A fitted model's guesses for real and hypothetical materials (not calculations):

* ZrSe2(0001)/RuO2(110), fit 3: ML-r2SCAN+rVV10 (remark: this method failed a lab check) work of interfacial separation 0.38 J/m^2